Neural-network predictions for real and hypothetical materials.

Calculations on RuBaF6 [R-3, #148] with ML-r2SCAN yield a ΔH_f of -2.90 eV/atom.
With ML-r2SCAN+U, we obtain for K3AsRu2W6O24 [P-1, #2] a ΔH_f of -2.02 eV/atom.
Calculations on Nb2NpHO7 [Pm, #6] with ML-r2SCAN yield a ΔH_f of -2.83 eV/atom.
With ML-r2SCAN, we obtain for Ga2InHf [P-4m2, #115] a ΔH_f of -0.28 eV/atom.
Calculations on Ge7V [I4/mmm, #139] with ML-r2SCAN yield a ΔH_f of 0.11 eV/atom.
With ML-r2SCAN+rVV10, we obtain for TaMnS4 [P2/m, #10] a ΔH_f of -0.98 eV/atom.
With ML-HSE06, we obtain for Li4Na2SbP [I4_1/amd, #141] a ΔH_f of -0.64 eV/atom.
Calculations on Zn3AlNi4Y2 [P-4m2, #115] with ML-r2SCAN yield a ΔH_f of -0.41 eV/atom.